Machine-learning estimates, not calculations

At the ML-r²SCAN+rVV10 level, hexagonal Ti2AlC(0001)/orthorhombic Ir2Si(100) shows an ideal work of separation of 5.47 J/m2.
At the ML-r²SCAN+rVV10 level, P63/mmc Ti(10-11) on Fm-3m Cs2PtCl6(110) (remark: this method failed a lab check: work of separation) shows an ideal work of separation of 2.26 J/m2.
At the ML-r²SCAN+rVV10 level, cubic CoSi2(110)/cubic TiRu(110) shows an ideal work of separation of 4.54 J/m2.
At the ML-r²SCAN+rVV10 level, Co(0001) on B-terminated W2B(001) (remark: this method has passed no lab check, and failed one on pairs that react) shows an ideal work of separation of 4.65 J/m2.